# Properties predicted by machine learning for real and hypothetical materials (not calculations)

| Compound | Symmetry | System | Theory | Migration energy ΔEm [eV] |
|---|---|---|---|---|
| Cu3Ir | Pm-3m, no. 221 | copper vacancy hopping, path: the easiest | ML-r2SCAN on a learned potential's paths | 0.87 |
| Na6MgSnIr2F16 | Cmc21, no. 36 | F_{i} diffusion, ion charge: -1, path: the easiest | ML-r2SCAN on a learned potential's paths | 0.53 |